| Crystal | Method | Remark | Electron barrier [eV] |
|---|---|---|---|
| TaAs(001)/AgScO2(01-12) Schottky contact | ML-r²SCAN+rVV10 with HSE06 band edges | this method failed a lab check | 1.0 |